Properties predicted by machine learning for possibly hypothetical materials:

Calculations on triclinic ORb3Au4 [P1] with ML-r²SCAN yield an estimated bandgap of 0.00 eV.
With ML-HSE06 + SOC, we obtain for Hg0.1875Zn0.8125S0.375Te0.625/ZnTe on ZnTe(110) (remark: this method failed a lab check) a ΔE_v (first layer relative to the second layer) of -0.11 eV.